The numbers that follow are not calculations or measurements: all are machine-learned estimates of what the specified method would give. Some random noise has been added.

For a system consisting of one Zn atom in an interstitial position at the plane of contact between CaGe and Ge(001) (remark: an idealized interface), the surrogate r2SCAN energy of segregation (dopant at the optimal interface site minus dopant in the semiconductor) is -1.15 eV.
Note that the surrogate r2SCAN dopant segregation energy for Zn on the Si sublattice at the YZn3 (relaxed from COD 2106397)/Si(110) interface (remark: an idealized interface) is about -1.9 eV.
Based on surrogate r2SCAN, the relaxed work of adhesion for the Au(001)/HfSiO4(100) (zircon structure) boundary decorated with 2.6e14 C atoms per square centimetre (remark: not checked against measurements) is estimated at 0.3 J/m².
According to surrogate HSE06, the pair binding energy (energy of the isolated neutral defects minus that of the neutral pair) for the nearest-neighbour configuration of Bi occupying one La site and the O_i defect in rhombohedral LaAlO3 equals about 2.7 eV.
Question: For the vacancy-dopant cluster PGa3V in silicon, what is the overall cluster binding energy (all species neutral, positive when more stable than the fully separated parts) in surrogate HSE06? Answer: 5.9 eV.
In the surrogate r2SCAN+rVV10 description of Mo(110)/Co-ended FeSi-type CoSi(111) with 2.0 atoms/nm² of N between film and substrate (remark: this method has passed no lab check, and failed one on pairs that react), the relaxed work of adhesion is 3.90 J/m².
